SiBi₂ [#225], (111) slab
functional: ML-DFT-r2SCAN
E_ads(O) from r2SCAN: -0.4 eV

Pd2AuTe4 [C2/c], (110) surface
functional: ML-DFT-r2SCAN
WF: 5.0 eV

BL GeTe
functional: ML-r2SCAN+rVV10
remark: this method failed a lab check
separation work: 0.34 J m-2

Mo2S5 [C2/c]
functional: ML-r2SCAN+rVV10
ΔE_f: -0.7 eV atom⁻¹

YSe/Si(001) contact, with Ga segregation
functional: ML-DFT-r2SCAN
γ_int: 0.4 J m-2

Cu₈Zn₂Mg [#5]
functional: ML-DFT-r2SCAN
modulus of rigidity: 41 GPa

Mn [P4132], dilute Ga solute
functional: ML-DFT-r2SCAN
enthalpy of dissolution of the solute from its elemental form: -0.6 eV

NiSc₂B [#11]
functional: ML-r2SCAN+rVV10
incompressibility: 108 GPa

Ga₄SiSb₂S [#121]
functional: ML-r2SCAN+rVV10
isotope-pure κ_ph at T = 300 K, averaged over directions (BTE, r2SCAN): 9 W/mK

HgMg₄S₅ [#36]
functional: ML-DFT-r2SCAN
ε_∞ (r2SCAN): 4.4

PuSe₂ [#14]
functional: ML-DFT-HSE06
predicted E_g: 0.2 eV

TeInAl₄S₈ [#25]
functional: ML-DFT-r2SCAN
electron effective mass: 3 mₑ

Se₂₅Si₂₆Te₄₉ glass
functional: ML-r2SCAN+D3
remark: a learned potential made the glass
predicted E_g excluding tail states: 1.5 eV

W₂In₂N₃ [#187], (10-10) slab
functional: ML-r2SCAN+rVV10
surface formation energy: 1.8 J m-2

W(110)/MoB₂(10−14) (rhombohedral MoB₂ structure) interface
functional: ML-r2SCAN+rVV10
remark: this method failed a lab check
work of interfacial separation per unit area: 4.8 J m-2

AuPtSi [Pnma], Pt and Si on each other's sites, charge: 0
functional: ML-DFT-r2SCAN
total energy change on exchanging the positions of two nearby atoms: 1.9 eV

Ta2W3O10(TeO3)2 [C2/c]
functional: ML-DFT-HSE06
electronic dielectric constant: 5.2

PdBaO₂ [#63]
functional: ML-DFT-r2SCAN
electron effective mass: 1.4 mₑ

amorphous Si89Al11 oxynitride with 60% N
functional: ML-r2SCAN+rVV10
remark: a learned potential made the glass
ρ: 2.9 g/cm^3

Zr₃YN₄ [#12], (101) slab
functional: ML-DFT-r2SCAN
WF: 1.8 eV

SrScSb₄Rh₃ [#6]
functional: ML-DFT-r2SCAN
incompressibility: 92 GPa

Ca3Ce2HfP6 [C2/m]
functional: ML-DFT-r2SCAN
electron effective mass: 5 mₑ

VIr₃/3C-SiC(001) contact
functional: ML-r2SCAN with HSE06 band edges
remark: this method failed a lab check
electron Schottky barrier: 0.8 eV

MgFe₂P₄O₁₄ [#2], 300 K
functional: ML-r2SCAN+U
lattice thermal conductivity κ_pure of isotopically pure material: 4 W/mK